Machine-learning estimates, not calculations

At the ML-predicted HSE06 level, the O monovacancy and N on the O sublattice side by side in HfO2 (space group Pca21) shows a binding energy (Fermi level at the conduction band's bottom) of -0.12 eV.
According to ML-HSE06, F on O's site next to interstitial H in fluorite CeO2 has a neutral binding energy of 0.12 eV.
According to estimated HSE06, the Mg_Al-Si_O complex in α-Al2O3 (space group R-3c) has a complex binding energy for total charge +5 of 3.25 eV.
According to ML-estimated HSE06, Ca on the Al sublattice directly beside As substituting for N in wurtzite AlN has a fixed-charge binding energy (q = +4) of 2.55 eV.
At the surrogate hybrid DFT (HSE06) level, a Bi substitutional on C neighboring a vanadium substitutional on Si in 4H-SiC (space group P6₃mc, No. 186) shows a pair binding energy (energy cost of separating the pair) for Bi_C⁺¹ + vanadium_Si⁻¹ -> (Bi_C–vanadium_Si)⁰ of 1.46 eV.
According to ML-HSE06, the nearest-neighbour pair of one Se atom in place of a host As atom and the Ba_Al substitutional defect in zinc-blende AlAs (space group F-43m) has a complex binding energy, Ba_Al(-1) + Se_As(+1) → Ba_Al–Se_As(0) of 0.84 eV.
At the ML-predicted HSE06 level, interstitial H as a nearest neighbour of substitutional Sc on the Ga site in InGaZnO4 (space group P2/m) (an ordered alloy) shows a binding energy for Sc_Ga(0) + H_i(+1) → Sc_Ga–H_i(+1) of 0.16 eV.
According to surrogate HSE06, interstitial H next to a N_i interstitial in diamond-cubic Ge (space group Fd-3m) has a Fermi-level-dependent binding energy at the valence band's top of 1.43 eV.
According to ML-HSE06, the Be_Mo-F_S complex in bulk 2H-MoS2 has a binding energy with the Fermi level at the valence band's top of 1.32 eV.
According to estimated HSE06, substitutional Ga on the N sublattice beside substitutional Fe on the Ga sublattice in wurtzite GaN has a binding energy (attraction positive) for Fe_Ga(0) + Ga_N(0) → Fe_Ga–Ga_N(0) of 1.37 eV.
At the estimated HSE06 level, the Be_Si-K_i complex in alpha-quartz SiO2 (space group P3221) shows a Fermi-level-dependent binding energy at the valence band's top of 0.83 eV.
According to ML-predicted HSE06, a single Zn atom replacing B immediately neighbouring Si occupying one B site in c-BN has a neutral binding energy of 5.59 eV.
At the ML-predicted HSE06 level, a complex of substitutional Cu on the Ga sublattice and Sc replacing a Ga atom in cubic GaP shows a complex binding energy for total charge -2 of 0.07 eV.
At the surrogate HSE06 level, a nearest-neighbor pair of substitutional Zn on the Zr sublattice and Al on the Zr site in monoclinic ZrO2 shows a binding energy for Al_Zr(+1) + Zn_Zr(+1) → Al_Zr–Zn_Zr(+2) of 1.01 eV.
At the surrogate HSE level, interstitial vanadium (V, which isn't a vacancy) next to interstitial vanadium (V, which isn't a vacancy) in diamond cubic Si (space group Fd-3m) shows a binding energy of the complex for neutral defects (energy cost of separating the pair) of 1.5 eV.
At the ML-HSE06 level, gallium at a hafnium site beside substitutional boron on the zirconium sublattice in Hf0.5Zr0.5O2 in hafnia's polar orthorhombic form, with Hf and Zr in alternate (001) planes shows a binding energy (attraction positive) for B_Zr(0) + Ga_Hf(0) → B_Zr–Ga_Hf(0) of 1.09 eV.